Note: every value here is a machine-learned estimate of the named method's result; none was calculated or measured. Some random noise has been added.

Next is Au (001) in contact with HfSiO$_4$ (100) across an interface containing boron at a coverage of 3/4 ML (remark: not checked against measurements), where surrogate r2SCAN puts the relaxed work of separation (impurity left on the energetically preferred surface) at about 0.8 J m-2.
Density functional theory with surrogate r2SCAN puts the relaxed separation work (lower of the values for leaving the impurity on the film or on the substrate) for the interface between TiN (001) and La-terminated La$_2$SiO$_5$ (010) containing a sheet density of 5.7e14 fluorine atoms per cm² (remark: not checked against measurements) at 1.7 J m-2.
If you need the relaxed separation work (lower of the values for leaving the impurity on the film or on the substrate) for Cr (110) deposited over boron impurities at 2.8e14 cm⁻² on Ti-terminated Ti$_5$Si$_3$ (0001) (remark: not checked against measurements), surrogate r2SCAN gives 3.9 J m-2.
For RhSi (110) coated with In (101), with boron at 1.00 monolayer coverage at the boundary (remark: this method has passed no lab check, and failed one on pairs that react), the surrogate r2SCAN+rVV10 interfacial work of separation (both surfaces relaxed, impurity retained by the one that binds it more strongly) is 1.4 J m-2.
Density functional theory with surrogate r2SCAN puts the segregation energy (final minus initial energy as the dopant leaves the semiconductor interior for the best interface site) for sulfur on the Ge sublattice at the interface that Ge (100) forms with YSb (remark: an idealized interface) at -2.5 eV.
Applied to a vacancy with two C on neighbouring lattice sites in diamond cubic Si (Fd-3m) with one oxygen atom in an interstitial position attached (remark: all defects neutral), surrogate HSE06 gives the binding energy of the added interstitial as about 3.2 eV.
In the case of W-terminated W$_2$B (001) coated with Bi (0001), with an amount of oxygen equivalent to 1.29 ML at the boundary (remark: this method has passed no lab check, and failed one on pairs that react), the relaxed interfacial work of separation from surrogate r2SCAN+rVV10 is 0.9 J m-2.
Estimated binding energy (positive if they attract) (between neutral defects) for the Fe-Sc pair (Feᵢ–Scᵢ) in rutile germanium oxide (surrogate HSE06): -0.8 eV.
For the relaxed separation work of the Ag (111)/LaAlO$_3$ (10$\bar{1}$4) interface with 1.1e15 oxygen atoms per square centimetre (remark: not checked against measurements), surrogate r2SCAN yields about 1.18 J m-2.
The relaxed work of separation (impurity left on the energetically preferred surface) obtained with surrogate r2SCAN for the Co (0001)/Y$_2$SiO$_5$ ($\bar{1}$11) junction incorporating 9.2e14 atoms/cm² of hydrogen (remark: not checked against measurements) is about 0.7 J m-2.
System: the interface between Cu (111) and TaN-terminated ε-TaN-type TaN (11$\bar{2}$1) containing 3/4 ML of chromium (remark: this method has passed no lab check, and failed one on pairs that react); functional: surrogate r2SCAN+rVV10; interfacial work of separation: 3.67 J m-2.
The value we adopt for the surrogate HSE06 E_bind (positive means attraction) for neutral defects of a Ti interstitial paired with a Zr interstitial (Ti_i–Zr_i) in AsGa is about 1.5 eV.
The total binding energy (fully separated minus clustered, neutral charge states throughout) that surrogate HSE06 assigns to the Be3ZnV cluster in diamond cubic silicon (Fd$\bar{3}$m) is 6.3 eV.
If you need the binding energy (positive if they attract) (between neutral defects) for Bi on Ge's site next to Co on Ge's site in diamond-cubic Ge (Fd-3m), surrogate HSE06 gives 1.69 eV.
Note that the surrogate r2SCAN+rVV10 film-substrate work of separation (including relaxation, with the impurity remaining on the surface where it is more stable) for an overlayer of Cr (110) on baddeleyite-type ZrO$_2$ (111) with 6.1 atoms of hydrogen per square nanometre at the buried interface (remark: this method failed a lab check: a work of adhesion's change between two substrates) is 1.28 J m-2.
Based on surrogate r2SCAN+rVV10, the relaxed work of adhesion for the In (101)/Al-terminated Ti$_2$AlN (0001) interface with boron at 2.9 atoms per nm² (remark: this method has passed no lab check, and failed one on pairs that react) is estimated at 1.5 J m-2.
Turning to the sodium interstitial at the junction of Sc$_3$Si$_5$ (AlB2 type with ordered vacancies) and SiGe (110) (remark: an idealized interface), the surrogate r2SCAN segregation energy (minimum dopant energy over interface sites minus its energy within the semiconductor) amounts to about -1.3 eV.
For the Rh (111)-on-Pt-terminated PtCoO$_2$ (0001) interface carrying 6.3 atoms of carbon per square nanometre (remark: this method has passed no lab check, and failed one on pairs that react), we find the surrogate r2SCAN+rVV10 work of separation after relaxation to be 4.8 J m-2.
